Rough figures, taken from calculations and perturbed at random

According to approximate HSE06, the (Hf_Si + Cu_i) complex in quartz (SiO2) (space group P3221, no. 154) has a binding energy of the complex for E_F = E_v + E_g/2 (energy released on pairing) of 0.22 eV.

At the approximate HSE06 level, the (Nb_Mo + Va_S) complex in 2H-MoS2 shows a binding energy of the complex for n-type limit, E_F = E_c (energy released on pairing) of -0.57 eV.

At the approximate HSE06 level, the (P_Si + Si_N) complex in beta-Si3N4 (remark: P_Si–Si_N(-1) can rearrange into a lower defect; P_Si–Si_N can rearrange into a lower defect) shows a binding energy of the complex for P_Si^0 + Si_N^1- -> (P_Si-Si_N)^1- (energy released on pairing) of 5.02 eV.

At the approximate HSE06 level, the (Zn_Si + Ni_i) complex in diamond cubic Si (space group Fd-3m, no. 227) shows a binding energy of the complex for neutral pair from neutral constituents (energy released on pairing) of 1.32 eV.

At the approximate HSE06 level, the (Ti_Hf + H_i) complex in HfZrO4 (space group Pc, no. 7) (ordered alloy phase) shows a binding energy of the complex for Ti_Hf^2- + H_i^1- -> (Ti_Hf-H_i)^3- (energy released on pairing) of -0.03 eV.

According to approximate HSE06, the (Ga_Al + Y_Al) complex in corundum (Al2O3) (remark: some electrons of Ga_Al(-2) may be the host's own) has a binding energy of the complex for Ga_Al^2- + Y_Al^0 -> (Ga_Al-Y_Al)^2- (energy released on pairing) of 0.21 eV.

According to approximate HSE06, the (C_N + Li_i) complex in wurtzite GaN has a binding energy of the complex for C_N^0 + Li_i^1+ -> (C_N-Li_i)^1+ (energy released on pairing) of -0.01 eV.

According to approximate HSE06, N on O's site next to S on O's site in β-Ga2O3 (space group C2/m) has a binding energy of the complex for N_O^1+ + S_O^2+ -> (N_O-S_O)^3+ (energy released on pairing) of 1.01 eV.

At the approximate HSE06 level, the (C_O + Sr_Zr) complex in monoclinic ZrO2 (space group P21/c, no. 14) shows a binding energy of the complex for C_O^2+ + Sr_Zr^2- -> (C_O-Sr_Zr)^0 (energy released on pairing) of 1.35 eV.

At the approximate HSE06 level, the (Br_Te + Va_Cd) complex in zinc-blende CdTe (space group F-43m, no. 216) shows a binding energy of the complex for neutral pair from neutral constituents (energy released on pairing) of 1.1 eV.

According to approximate HSE06, the (P_Si + Y_Hf) complex in hafnon (HfSiO4) has a binding energy of the complex for p-type limit, E_F = E_v (energy released on pairing) of 0.43 eV.

At the approximate HSE06 level, La on Ca's site next to Na on Ca's site in CaF2 (space group Fm-3m) shows a binding energy of the complex for La_Ca^1+ + Na_Ca^0 -> (La_Ca-Na_Ca)^1+ (energy released on pairing) of 0.13 eV.

According to approximate HSE06, the (Y_Sn + Va_O) complex in α-SnO (space group P4/nmm, no. 129) (remark: Y_Sn–v_O(+3) has rearranged away from the named sites) has a binding energy of the complex for Y_Sn^1+ + Va_O^2+ -> (Y_Sn-Va_O)^3+ (energy released on pairing) of -0.25 eV.

At the approximate HSE06 level, the (Sr_Hf + Ti_Hf) complex in baddeleyite-type HfO2 (remark: the host may rearrange around Sr_Hf–Ti_Hf(0); the host may rearrange around Sr_Hf(0)) shows a binding energy of the complex for neutral pair from neutral constituents (energy released on pairing) of 1.43 eV.

According to approximate HSE06, Hf on La's site next to N on O's site in hexagonal La2O3 (space group P-3m1) (remark: Hf_La–N_O(+5) may not be converged; N_O(+4) may not be converged) has a binding energy of the complex for Hf_La^1+ + N_O^4+ -> (Hf_La-N_O)^5+ (energy released on pairing) of 0.11 eV.

According to approximate HSE06, the (B_C + Va_C) complex in 4H-SiC has a binding energy of the complex for B_C^1- + Va_C^1+ -> (B_C-Va_C)^0 (energy released on pairing) of 1.16 eV.

At the approximate HSE06 level, the (Ga_Sn + Va_O) complex in cassiterite (SnO2) shows a binding energy of the complex for E_F = E_v + E_g/2 (energy released on pairing) of 1.68 eV.

According to approximate HSE06, the (Ge_Al + Va_Al) complex in 2H-AlN (remark: v_Al can rearrange into a lower defect) has a binding energy of the complex for Ge_Al^1+ + Va_Al^2- -> (Ge_Al-Va_Al)^1- (energy released on pairing) of 1.22 eV.

According to approximate HSE06, C on As's site next to Si on Ga's site in CuAu-I ordered InGaAs2 (space group P-4m2) (an ordered alloy) (remark: C_As–Si_Ga(0) can rearrange into a lower defect) has a binding energy of the complex for E_F = E_v + E_g/2 (energy released on pairing) of 1.01 eV.

According to approximate HSE06, C on O's site next to W on In's site in bixbyite In2O3 (space group Ia-3) (remark: a level of C_O–W_In may be missing) has a binding energy of the complex for n-type limit, E_F = E_c (energy released on pairing) of 2.76 eV.

At the approximate HSE06 level, N on O's site next to N on O's site in InGaZnO4 (space group P2/m) (an ordered alloy) (remark: N_O–N_O(+3) may not be converged; the host may rearrange around N_O(+3); N_O(+3) may not be converged) shows a binding energy of the complex for N_O^0 + N_O^3+ -> (N_O-N_O)^3+ (energy released on pairing) of 2.86 eV.

At the approximate HSE06 level, F on O's site next to Ga on Zn's site in wurtzite ZnO (space group P63mc) shows a binding energy of the complex for neutral pair from neutral constituents (energy released on pairing) of -0.91 eV.

At the approximate HSE06 level, the (P_Se + Re_W) complex in 2H-WSe2 (remark: the donor level of Re_W is probably too deep) shows a binding energy of the complex for neutral pair from neutral constituents (energy released on pairing) of 1.04 eV.

At the approximate HSE06 level, the (P_Si + Sb_Si) complex in zinc-blende SiGe (ordered alloy phase) (remark: P_Si(+1) can rearrange into a lower defect) shows a binding energy of the complex for P_Si^1+ + Sb_Si^1+ + e⁻ -> (P_Si-Sb_Si)^1+ (energy released on pairing) of -0.19 eV.